Compound & Space group & System & Theory & Remark & ε(0/1-) − E$_v$ [eV] \\
\hline
SrMoO4 & P21/c & interstitial H & ML-HSE06 hybrid DFT & further charges may be stable & 5.0 \\
monoclinic Y$_2$Si$_2$O$_7$ & P2$_1$/c & substitutional N on the O site & ML-r2SCAN with HSE06 band edges & further charges may be stable & 2.8 \\
orthorhombic LaTmS$_3$ & Pnma & vacancy on the S sublattice & ML-DD-RSH-CAM & further charges may be stable; 4f levels left out & 2.5 \\
monoclinic Cu$_3$Ga$_3$Te$_4$Se$_2$ & C2 & substitutional Sb on the Te site & ML-HSE06 hybrid DFT & further charges may be stable & 0.1 \\